Compound; Space group; Case; Functional; Remark; Result
E-type gadolinium disilicate; Pnma, no. 62; (210) face, from the bulk band edges; ML-HSE06 hybrid DFT; -; electron affinity 1.78 eV
La2ZnZrS6; P2_1/c, no. 14; -; ML-r2SCAN meta-GGA; -; electron density of states mass 1.68 m_e
Cs8Po8Pt3Rh; Immm, no. 71; -; ML-r2SCAN meta-GGA; -; distance to the next valence band 0.051 eV
PdRhSi; P4/nmm, no. 129; -; ML-r2SCAN meta-GGA; -; mean interband ε2 from 800 to 2500 nm 19.6
BaGeN2; I-42d, no. 122; -; ML-r2SCAN meta-GGA; -; electron polaron binding 70 meV
Ga3Ag2Au; P4/mmm; -; ML-r2SCAN meta-GGA; -; states at the Fermi level 0.311 per eV per atom
amorphous Mg26Sb25S49 (at.%); -; -; ML-r2SCAN+rVV10; a learned potential made the glass; mean coordination 4.0
DyTlTe2; P-421m; -; ML-r2SCAN+rVV10 and r2SCAN; -; largest shear d 17.0 pC/N
BaCdGa2TeS3; C2/m, no. 12; -; ML-r2SCAN+rVV10; -; Poisson ratio 0.297
Zn2NiPt3Al4; P-4m2, no. 115; -; ML-r2SCAN meta-GGA; -; lowest plasma frequency 5.03 eV
Li4YP2; P2_1/m, no. 11; -; ML-r2SCAN meta-GGA; -; permittivity at 633 nm (ε2) 3.3
Ba (110) in contact with BeAl2O4 (101); -; -; ML-r2SCAN+rVV10; this method failed a lab check; work of adhesion (at most twice the metal's surface energy) 0.80 J/m²